Surrogate-model predictions

Q: What does surrogate HSE06 give for substitutional As on the La sublattice paired with the O vacancy in A-type La2O3 (remark: shallow levels aren't counted)?
A: The transition level for 0/-2 relative to the VBM is 3.9 eV.

Task: estimate the ML-HSE06 result for C on Si's site next to interstitial K in beta-Si3N4 [P63/m] (remark: shallow levels aren't counted).
Answer: energy of the +2/+1 transition above the valence band top 0 eV

Q: What does ML-predicted HSE06 give for N on O's site next to Re on Zn's site in wurtzite ZnO [P63mc] (remark: shallow levels aren't counted)?
A: The (+2/+1) level measured from the valence band maximum is 1.68 eV.

Q: What does estimated HSE06 give for substitutional Ti on the Si sublattice paired with a missing Si atom in diamond cubic Si [Fd-3m] (remark: shallow levels aren't counted)?
A: The transition level above valence band (0/-1) is 0.52 eV.